Machine-learning estimates, not calculations

a Pt2Ge (10-10) (P-62m)/BaMg2Sb2 (0001) (P-3m1) junction was studied in estimated r2SCAN+rVV10 (remark: this method failed a lab check: work of separation), where its work of separation (WoS) equals 1.95 J/m².